Estimates, from a fitted model

Columns: ML-estimated c-axis lattice constant [Å]; ML-estimated total thermal conductivity [W/mK]; ML-estimated volume per atom [Å³]
Ba<sub>2</sub>MgN<sub>2</sub> (No. 164) = 8.56, 1.50, 22.2
Cu<sub>2</sub>Te<sub>2</sub>I<sub>2</sub>S<sub>5</sub> (No. 81) = 8.12, 1.07, 26.9
K<sub>1.8</sub>Fe<sub>4</sub>O<sub>7</sub>H<sub>0.2</sub> (No. 162) = 8.53, 4.56, 13.27
Fe<sub>0.05</sub>Ti<sub>0.95</sub>Ga<sub>1.52</sub>Al<sub>5</sub> (No. 139) = 10.97, 29.2, 16.24
P6/mmm Sc(CoSi)6 = 6.90, 21.4, 12.11
GaSe<sub>0.8</sub>S<sub>0.2</sub> (No. 187) = 20.97, 10.0, 23.7